Rough figures, taken from calculations and perturbed at random

We ran approximate hybrid DFT (HSE06) on the Ba–Zr complex ($\mathrm{Ba_{Hf}}$–$\mathrm{Zr_{Hf}}$) in monoclinic HfO$_2$ (P2$_1$/c, #14) (remark: the host may rearrange around Ba_Hf–Zr_Hf(0); the host may rearrange around Ba_Hf(0)) and found that its binding energy (positive if they attract) (Ba_Hf(0) + Zr_Hf(0) → Ba_Hf–Zr_Hf(0)) is 0.05 eV.

We ran approximate hybrid DFT (HSE06) on the Li–Mn complex ($\mathrm{Li_{Ga}}$–$\mathrm{Mn_{Ga}}$) in GaN and found that its binding energy (positive if they attract) (Li_Ga(-2) + Mn_Ga(-1) → Li_Ga–Mn_Ga(-3)) is -1.06 eV.

We ran approximate hybrid DFT (HSE06) on the Ga–vacancy complex ($\mathrm{Ga_{Zn}}$–$\mathrm{Vac_{Zn}}$) in ZnO and found that its binding energy (positive if they attract) (between neutral defects) is 2.38 eV.

When the Sn–Sn complex ($\mathrm{Sn_{C}}$–$\mathrm{Sn_{C}}$) in diamond (C) is calculated with approximate hybrid DFT (HSE06) (remark: Sn_C–Sn_C(+1) may not be converged), the binding energy (positive if they attract) (Sn_C(0) + Sn_C(0) + h⁺ → Sn_C–Sn_C(+1)) is -2.64 eV.

When Te on P's site next to a vacancy of Ga in zinc-blende GaP (F-43m) is calculated with approximate hybrid DFT (HSE06) (remark: v_Ga can rearrange into a lower defect), the binding energy (positive if they attract) (Te_P(+1) + v_Ga(-1) → Te_P–v_Ga(0)) is 1.78 eV.

When the Li–H complex ($\mathrm{Li_{Zn}}$–$\mathrm{H_{i}}$) in ZnSe is calculated with approximate hybrid DFT (HSE06), the binding energy (positive if they attract) (Li_Zn(-1) + H_i(-1) → Li_Zn–H_i(-2)) is -0.45 eV.

When Ge on Si's site next to S on C's site in 4H-SiC (P63mc) is calculated with approximate hybrid DFT (HSE06), the binding energy (positive if they attract) (Ge_Si(0) + S_C(+2) → Ge_Si–S_C(+2)) is 0.22 eV.

When the vacancy–H complex ($\mathrm{Vac_{Al}}$–$\mathrm{H_{i}}$) in AlAs is calculated with approximate hybrid DFT (HSE06) (remark: v_Al–H_i can rearrange into a lower defect; v_Al can rearrange into a lower defect), the binding energy (positive if they attract) (v_Al(-1) + H_i(+1) → v_Al–H_i(0)) is 2.47 eV.

We ran approximate hybrid DFT (HSE06) on Ge on Zr's site next to a vacancy of O in monoclinic ZrO2 (P21/c) and found that its binding energy (positive if they attract) (between neutral defects) is 1.92 eV.

We ran approximate hybrid DFT (HSE06) on S on P's site next to a vacancy of P in zinc-blende InP (F-43m) and found that its binding energy (positive if they attract) (Fermi level at mid-gap) is -0.23 eV.

We ran approximate hybrid DFT (HSE06) on O on N's site next to a vacancy of N in wurtzite AlN (P63mc) and found that its binding energy (positive if they attract) (O_N(+1) + v_N(+1) → O_N–v_N(+2)) is -0.37 eV.

We ran approximate hybrid DFT (HSE06) on the C–Ti complex ($\mathrm{C_{Al}}$–$\mathrm{Ti_{Al}}$) in alpha-Al$_2$O$_3$ (R$\bar{3}$c, #167) (remark: C_Al–Ti_Al(-4) has rearranged away from the named sites; the host may rearrange around C_Al–Ti_Al(-4); the host may rearrange around C_Al(-3)) and found that its binding energy (positive if they attract) (C_Al(-3) + Ti_Al(-1) → C_Al–Ti_Al(-4)) is 1.22 eV.

We ran approximate hybrid DFT (HSE06) on Si on Ga's site next to interstitial H in β-Ga2O3 (C2/m) and found that its binding energy (positive if they attract) (Si_Ga(+1) + H_i(+1) → Si_Ga–H_i(+2)) is 0.27 eV.

We ran approximate hybrid DFT (HSE06) on the Hf–Sr complex ($\mathrm{Hf_{La}}$–$\mathrm{Sr_{La}}$) in hexagonal La$_2$O$_3$ (P$\bar{3}$m1, #164) (remark: a level of Hf_La(0) may be missing) and found that its binding energy (positive if they attract) (Hf_La(0) + Sr_La(-1) → Hf_La–Sr_La(-1)) is 0.27 eV.

We ran approximate hybrid DFT (HSE06) on the Bi–N complex ($\mathrm{Bi_{Si}}$–$\mathrm{N_{i}}$) in Si and found that its binding energy (positive if they attract) (Fermi level at the conduction band's bottom) is 0.82 eV.

We ran approximate hybrid DFT (HSE06) on the Al–Sn complex ($\mathrm{Al_{Si}}$–$\mathrm{Sn_{Si}}$) in alpha-quartz SiO$_2$ (P3$_2$21, #154) and found that its binding energy (positive if they attract) (Al_Si(-1) + Sn_Si(0) → Al_Si–Sn_Si(-1)) is 0 eV.